triclinic Ca$_{2}$NbO$_{6}$V (space group P$\bar{1}$)
functional: ML-r²SCAN+U shifted to the HSE06 gap
Δn at 589 nm: 0.086

Rb2Sr2UO6 (space group C2/m)
functional: ML-r²SCAN shifted to the HSE06 gap
Δn at 589 nm: 0.087

tetragonal Ba$_{3}$O$_{15}$P$_{4}$Zr (space group P4bm)
functional: ML-r²SCAN shifted to the HSE06 gap
Δn at 589 nm: 0.0160

CaGa2MoS6 (space group C2/c)
functional: ML-r²SCAN+U shifted to the HSE06 gap
Δn at 589 nm: 0.54

triclinic C$_{4}$H$_{6}$Mg$_{6}$O$_{6}$ (space group P$\bar{1}$)
functional: ML-r²SCAN+rVV10 shifted to the HSE06 gap
Δn at 589 nm: 0.103

Li2ScRhF8 (space group R-3)
functional: ML-r²SCAN shifted to the HSE06 gap
Δn at 589 nm: 0.0173

triclinic CsF$_{17}$GeIr$_{2}$K$_{2}$Sr$_{2}$ (space group P1)
functional: ML-r²SCAN shifted to the HSE06 gap
Δn at 589 nm: 0.0173

P12F15N3S (space group P-1)
functional: ML-r²SCAN+rVV10 shifted to the HSE06 gap
Δn at 589 nm: 0.26

monoclinic Bi$_{3}$Cr$_{2}$O$_{7}$ (space group Cm)
functional: ML-r²SCAN+U shifted to the HSE06 gap
Δn at 589 nm: 0.202

H30C27N8Cl4O8 (space group P-1)
functional: ML-r²SCAN+rVV10 shifted to the HSE06 gap
Δn at 589 nm: 0.43

monoclinic AuFeO$_{6}$Zn$_{2}$ (space group C2/m)
functional: ML-r²SCAN+U shifted to the HSE06 gap
Δn at 589 nm: 0.55

monoclinic H$_{11}$NSe$_{7}$Te$_{4}$ (space group P2$_{1}$)
functional: ML-r²SCAN+rVV10 shifted to the HSE06 gap
Δn at 589 nm: 1.14